# Properties predicted by machine learning (not first-principles results)

With ML-r2SCAN, we obtain for La$_{2}$RuZn$_{2}$ (space group C2/m) a bulk modulus (K) of 54 GPa.

With ML-r2SCAN, we obtain for La$_{4}$Ir$_{3}$Pd (space group Pmm2) a bulk modulus (K) of 88 GPa.

Calculations on YScAlSbPt$_{2}$ (space group I$\bar{4}$2d) with ML-r2SCAN yield a bulk modulus (K) of 119 GPa.

With ML-r2SCAN, we obtain for RhPtZn2 (space group P4/mmm) a bulk modulus (K) of 200 GPa.

Calculations on TbNi2Ge2 (space group I4/mmm) with ML-r2SCAN yield a bulk modulus (K) of 129 GPa.

With ML-r2SCAN, we obtain for LaMg2Rh2Si2 (space group R-3m) a bulk modulus (K) of 100 GPa.

Calculations on VTc$_{8}$Ge$_{4}$As$_{3}$ (space group P1) with ML-r²SCAN+rVV10 yield a bulk modulus (K) of 189 GPa.

Calculations on ordered Ba$_{1.2}$Sr$_{0.8}$MnCuO$_{6}$ (space group Cmmm) with ML-r²SCAN+U yield a bulk modulus (K) of 125 GPa.

Calculations on TiMnIr$_{2}$PtAu$_{3}$ (space group I$\bar{4}$2m) with ML-r2SCAN yield a bulk modulus (K) of 199 GPa.

Calculations on SnNbAlMo (space group I$\bar{4}$) with ML-r2SCAN yield a bulk modulus (K) of 151 GPa.

With ML-r2SCAN, we obtain for Sn$_{6}$GaS$_{5}$ (space group C2/m) a bulk modulus (K) of 50 GPa.

Calculations on Sc$_{2}$ZnRh$_{2}$ (space group Immm) with ML-r2SCAN yield a bulk modulus (K) of 126 GPa.

With ML-r2SCAN, we obtain for SrY$_{4}$In$_{5}$ (space group P31m) a bulk modulus (K) of 52 GPa.

With ML-r2SCAN, we obtain for Na$_{7}$VF$_{12}$ (space group R$\bar{3}$) a bulk modulus (K) of 37 GPa.

With ML-r2SCAN, we obtain for Ra$_{2}$CaF$_{6}$ (space group Immm) a bulk modulus (K) of 60 GPa.

Calculations on BaAc8Ir4 (space group C2/m) with ML-r2SCAN yield a bulk modulus (K) of 26 GPa.

With ML-r²SCAN+rVV10, we obtain for Ti2PdSe2S4 (space group C2/m) a bulk modulus (K) of 30 GPa.

Calculations on AlZnGaNiIr4 (space group P-62m) with ML-r2SCAN yield a bulk modulus (K) of 245 GPa.

Calculations on Cr$_{14}$VS$_{20}$ (space group C2/m) with ML-r2SCAN yield a bulk modulus (K) of 83 GPa.

Calculations on NaCrW2O8 (space group C2/c) with ML-r²SCAN+U yield a bulk modulus (K) of 94 GPa.

Calculations on Hf$_{3}$Mg$_{3}$In$_{3}$Ga$_{6}$B$_{2}$ (space group Pmn2$_{1}$) with ML-r2SCAN yield a bulk modulus (K) of 83 GPa.

With ML-r²SCAN+rVV10, we obtain for SrSc$_{2}$Rh$_{3}$S$_{12}$ (space group P$\bar{3}$m1) a bulk modulus (K) of 57 GPa.

Calculations on N$_{2}$IrCuC (space group P4/mmm) with ML-r2SCAN yield a bulk modulus (K) of 169 GPa.

With ML-r2SCAN, we obtain for Sn$_{3}$P (space group I$\bar{4}$) a bulk modulus (K) of 47 GPa.